Estimates from a network trained on simulations (not first-principles results)

ML-r²SCAN+rVV10 with HSE06 band edges run on film of orthorhombic PdF4(100) on trigonal Pr2O2S(0001), lattice match 2 (remark: 4f levels left out) finished: Ev(PdF4) - Ev(Pr2O2S) = -1.49 eV
ML-r²SCAN+rVV10 with HSE06 band edges run on P3121 GeO2(10-10) on P-3m1 BaMg2Bi2(0001) finished: Ev(GeO2) - Ev(BaMg2Bi2) = -4.41 eV
ML-r²SCAN+rVV10 with HSE06 band edges run on film of tetragonal ZnSiAs2(101) on cubic ScAuSn(110) finished: Ev(ZnSiAs2) - Ev(ScAuSn) = -0.81 eV
ML-r²SCAN+rVV10 with HSE06 band edges run on P-3m1 CaO2H2(0001) on P3221 SiO2(10-10) finished: Ev(CaO2H2) - Ev(SiO2) = 0.50 eV
ML-r²SCAN+rVV10 with HSE06 band edges run on film of fluorite CaF2(110) on trigonal MgCl2(0001) finished: Ev(CaF2) - Ev(MgCl2) = 0.15 eV
ML-r²SCAN+rVV10 with HSE06 band edges run on film of α-ThSiO4(110) on pyroxene-type BiGaO3(100), lattice match 2 finished: Ev(ThSiO4) - Ev(BiGaO3) = -1.14 eV
ML-r²SCAN+rVV10 with HSE06 band edges run on film of hexagonal MoS2(0001) on cubic CdS(100), lattice match 2 finished: Ev(MoS2) - Ev(CdS) = 0.09 eV
ML-r²SCAN+rVV10 with HSE06 band edges run on film of eulytite-type Bi4Ge3O12(110) on trigonal SiO2(01-11) finished: Ev(Bi4Ge3O12) - Ev(SiO2) = 1.34 eV
ML-r²SCAN+rVV10 with HSE06 band edges run on film of ferroelectric orthorhombic HfO2(100) on cubic CsPbF3(110) finished: Ev(HfO2) - Ev(CsPbF3) = -2.25 eV
ML-r²SCAN+rVV10 with HSE06 band edges run on I4/mmm Bi2O2Te(103) on F-43m YNiBi(110) finished: Ev(Bi2O2Te) - Ev(YNiBi) = -0.65 eV
ML-r²SCAN+rVV10 with HSE06 band edges run on film of cubic CsH(100) on trigonal SiO2(10-10), lattice match 3 finished: Ev(CsH) - Ev(SiO2) = 4.06 eV
ML-r²SCAN+rVV10 with HSE06 band edges run on film of cubic BaZrO3(100) on hexagonal BaAgSb(0001) finished: Ev(BaZrO3) - Ev(BaAgSb) = -4.43 eV
ML-r²SCAN+rVV10 with HSE06 band edges run on film of triclinic CaGe2O5(100) on tetragonal K2PtCl4(001) finished: Ev(CaGe2O5) - Ev(K2PtCl4) = -2.96 eV
ML-r²SCAN+rVV10 with HSE06 band edges run on film of antifluorite K2Te(111) on cubic BaS(100) finished: Ev(K2Te) - Ev(BaS) = 0.63 eV
ML-r²SCAN+rVV10 with HSE06 band edges run on film of cubic LaAlO3(110) on orthorhombic RuSb2(010), lattice match 2 finished: Ev(LaAlO3) - Ev(RuSb2) = -2.68 eV
ML-r²SCAN+rVV10 with HSE06 band edges run on film of monoclinic SrSiO3(11-1) on tetragonal CuAlS2(110) finished: Ev(SrSiO3) - Ev(CuAlS2) = -3.04 eV
ML-r²SCAN+rVV10 with HSE06 band edges run on Fm-3m RbBr(100) on Pmc21 AlInN2(010) [wurtzite (10-10)] finished: Ev(RbBr) - Ev(AlInN2) = -1.94 eV
ML-r²SCAN+rVV10 with HSE06 band edges run on film of rhombohedral Ga2O3(01-12) on cubic C(110) finished: Ev(Ga2O3) - Ev(C) = -2.34 eV
ML-r²SCAN+rVV10 with HSE06 band edges run on film of β-Ag2MoO4(110) on rosiaite-type PbSb2O6(10-11) finished: Ev(Ag2MoO4) - Ev(PbSb2O6) = 0.34 eV
ML-r²SCAN+rVV10 with HSE06 band edges run on Pa-3 MgTe2(110) on P-4m2 AlInP2(001) [zincblende (100)] finished: Ev(MgTe2) - Ev(AlInP2) = 0.00 eV
ML-r²SCAN+rVV10 with HSE06 band edges run on film of orthorhombic Sb2S3(101) on trigonal CaMg2As2(10-11) finished: Ev(Sb2S3) - Ev(CaMg2As2) = -1.32 eV
ML-r²SCAN+rVV10 with HSE06 band edges run on film of cubic GaAs(110) on monoclinic SrBi2O4(100) finished: Ev(GaAs) - Ev(SrBi2O4) = 2.00 eV
ML-r²SCAN+rVV10 with HSE06 band edges run on film of hexagonal ZnO(11-20) on cubic BaSe(100) finished: Ev(ZnO) - Ev(BaSe) = -1.10 eV
ML-r²SCAN+rVV10 with HSE06 band edges run on film of trigonal BaMg2Sb2(0001) on rhombohedral InGaZnO4(11-20) finished: Ev(BaMg2Sb2) - Ev(InGaZnO4) = 2.68 eV